Estimates, from a fitted model

For each compound: ML-estimated characteristic Debye temperature [K]; ML-estimated formation enthalpy [eV/at.]; ML-estimated thermal conductivity [W/(cm K)]
palladium silicide PdSi3 | 412 -0.19 0.183
CuBaSbF | 227 -1.8 0.0207
ytterbium aluminum phosphide YbAlP (P63mc, No. 186) | 317 -1.0 0.0437
LaB12Ru4 | 674 -0.41 0.188
Bi-Ti compound BiTi | 218 -0.38 0.0392
TiBRe | 527 -0.74 0.323
magnesium nickel cobalt carbide MgNi2.94Co0.06C0.906 | 308 -0.16 0.109
Ce3Ge4Pd4 | 256 -0.9 0.0493
Ir-Pd compound Ir0.63Pd0.37 | 383 0.04 1.11
strontium gallium aluminum germanide SrGa0.63Al0.37Ge | 276 -0.56 0.113
calcium yttrium manganese oxide Ca2YMnO6 | 548 -3.0 0.0268
iron rubidium ruthenium oxide FeRb3Ru4O12 | 299 -1.5 0.0246
thulium silver sulfide TmAgS2 | 223 -1.5 0.0112
lanthanum germanide La2Ge3 | 278 -0.8 0.0395
La-Fe compound LaFe13 | 389 0.01 0.152
TiGePt2 | 204 -0.75 0.059
CuAsSe3 | 195 -0.15 0.0151
Hg-Pt compound Hg5Pt2 | 153 -0.12 0.303
KZn2SiP3 | 342 -0.49 0.0293
Mo0.96W0.04 | 451 -0.02 1.46
Ba-Al-Sn compound Ba7Al2Sn5 | 177 -0.67 0.0091
Ce-Cu-Ni compound CeCuNi | 211 -0.27 0.143
Ru0.28Pt0.72 | 327 0.03 0.63
zirconium copper silicide ZrCuSi | 461 -0.71 0.176
Ga-Lu-Ni compound Ga8Lu2Ni | 294 -0.48 0.340
Mn-Co compound MnCo5 | 449 -0.05 0.58
Lu-Sc-Mn-Y compound Lu0.09Sc0.91MnY | 252 -0.12 0.0255
KBa2Se3 | 177 -1.9 0.0170
Zn-Bi compound Zn13Bi | 265 -0.03 0.380
rubidium calcium manganese antimonide Rb3CaMn4Sb5 | 185 -0.49 0.0224
EuSbRuO | 239 -1.7 0.0402
Y-Sn-Pt compound YSnPt | 264 -1.1 0.181